These calculated values have been blurred a little, so none is exact.

If approximate r2SCAN+rVV10 is used for 2L-ScCl₃, the resulting ideal work of separation is 0.7 J m⁻².
The work of separation W_sep that approximate r2SCAN+rVV10 assigns to a film of AgAuF₄(112) on BaCu₂O₂(112) is 2.5 J m⁻².
The short answer is that the approximate r2SCAN+rVV10 work of separation W_sep for a film of YNi₂(111) on AgCoO₂(0001) (remark: this method failed a lab check: work of separation) is about 4.8 J m⁻².
In this work, the work of separation W_sep for a film of Nb₅Se₄(100) on PbSe(110) (remark: this method failed a lab check: work of separation) at the approximate r2SCAN+rVV10 level is about 0.64 J m⁻².
The work of separation W_sep for C2/c Pd5B2(100) on I4/m Nb5Te4(110), according to approximate r2SCAN+rVV10, is 2.00 J m⁻².
The work of separation W_sep obtained with approximate r2SCAN+rVV10 for a film of PrMg(100) on TbZn(100) is about 2.5 J m⁻².
If you need the work of separation W_sep for a film of Mg(10-10) on TcP₃(100) (remark: this method failed a lab check: work of separation), approximate r2SCAN+rVV10 gives 1.80 J m⁻².
The approximate r2SCAN+rVV10 work of separation W_sep for a film of Os(0001) on X2 oxyorthosilicate-type Y₂SiO₅(−111) (remark: this method failed a lab check: a work of adhesion's change between two substrates) is 1.18 J m⁻².
